Source of all values: a machine-learned model estimating the named method's output, not calculations or measurements. Some random noise has been added.

Density functional theory with ML-estimated HSE06 puts the neutral-interstitial binding energy for one Zr atom in an interstitial position attached to the Bi2V complex in diamond-cubic Ge (Fd-3m) at about 2.24 eV.
Result for the $\mathrm{As_{Ge}}$–$\mathrm{Pd_{Ge}}$ pair in zincblende SiGe (an ordered alloy), ML-estimated HSE06 level, association energy (isolated defects minus complex) for neutral pair from neutral constituents: 1.33 eV.
Turning to the Ni–F complex (Ni_{Si}–F_{i}) in elemental silicon-I, the ML-estimated HSE06 binding energy (positive if they attract) (between neutral defects) amounts to about 1.1 eV.
For a system consisting of one Na atom in an interstitial position trapped by a cluster of one P substituted next to a vacancy in diamond cubic Si (Fd-3m) (remark: all defects neutral), the ML-estimated HSE06 binding energy of the added interstitial is 2.8 eV.
